# Output of a DFT surrogate (not calculations)

Mg₄InAlO₇ (space group P6₃/mmc) | ML-r²SCAN | average elastic wave velocity v_m: 4.64 km s⁻¹
Pt₂Zn₃ (space group R3̄m) | ML-r²SCAN | average elastic wave velocity v_m: 2.15 km s⁻¹
Nb4InSnC2 (space group P-6m2) | ML-r²SCAN | average elastic wave velocity v_m: 3.67 km s⁻¹
Gd₂TaO₅ (space group P4₂/m) | ML-r²SCAN | average elastic wave velocity v_m: 3.04 km s⁻¹
MnSe5F (space group P1) | ML-r2SCAN+rVV10 | average elastic wave velocity v_m: 1.71 km s⁻¹
Sr2Pt2Au3 (space group C2/m) | ML-r²SCAN | average elastic wave velocity v_m: 1.68 km s⁻¹
Ni₈Si (space group I4/mmm) | ML-r²SCAN | average elastic wave velocity v_m: 3.78 km s⁻¹
Zr₆Al₂₇Ga₂Ir₁₇ (space group Amm2) | ML-r²SCAN | average elastic wave velocity v_m: 3.30 km s⁻¹
Au4PS3 (space group I4/mmm) | ML-r²SCAN | average elastic wave velocity v_m: 1.55 km s⁻¹
LaY₃Rh₁₂C₁₂ (space group R3̄) | ML-r²SCAN | average elastic wave velocity v_m: 3.26 km s⁻¹
Co4Te (space group Fdd2) | ML-r²SCAN | average elastic wave velocity v_m: 2.32 km s⁻¹
Ca₂Ag₃Al (space group P6₃/mmc) | ML-r²SCAN | average elastic wave velocity v_m: 2.59 km s⁻¹
NaPu₂CuF₁₁ (space group C2/m) | ML-r2SCAN+U | average elastic wave velocity v_m: 2.18 km s⁻¹
YInGa₄S₉ (space group P4̄n2) | ML-r2SCAN+rVV10 | average elastic wave velocity v_m: 2.85 km s⁻¹
BaMnSe₃ (space group P6₃/mmc) | ML-r2SCAN+rVV10 | average elastic wave velocity v_m: 1.87 km s⁻¹
Sr2Ag (space group C2/m) | ML-r2SCAN+rVV10 | average elastic wave velocity v_m: 1.76 km s⁻¹